H2CaMgP2O8 [No. 14] | ML-r²SCAN | electron density of states mass: 0.5 m_e
Ga4AuPt3Ni2 [No. 115] | ML-r²SCAN | interband ε2 (5 eV): 7.6
LaNaS4 [No. 125] | ML-r2SCAN + spin-orbit coupling | valence spin splitting coefficient α: 0.000 eV Å
Bi4Au3Y3 [No. 220], praseodymium incorporated on the yttrium sublattice (Pr_Y), in the growth environment that most promotes this defect | ML-r2SCAN+rVV10 with HSE06 band edges (remark: further charges may be stable) | formation energy with Fermi level at valence band top (charge 0): 0.1 eV
AuPdY2 [No. 123] | ML-r²SCAN | absorption of a small sphere in water (400 to 700 nm): 33 μm²/μm³
UScYO6 [No. 43] | ML-r2SCAN+U | hole density of states mass: 4 m_e
IrY2O4Cl2 [No. 5] | ML-r2SCAN+rVV10 | volume: 16 Å³/atom
Rh3Pa3Sb4 [No. 44] | ML-r²SCAN | wavelength (dip in reflectance): 519 nm
Sn6La10Ge4O35 [No. 227] | ML-r²SCAN | hole polaron binding: 264 meV
Mn4La2Nb3O2 [I4/mmm] | ML-r²SCAN | reflectance (650 nm): 54 %
Zn2Pd3Ca [No. 65] | ML-r²SCAN | hydrostatic bulk modulus: 110 GPa
ordered Hg0.5Zn0.5S [No. 156] | ML-r2SCAN+rVV10 shifted to the HSE06 gap | onset of direct absorption at 10 per μm: 2.9 eV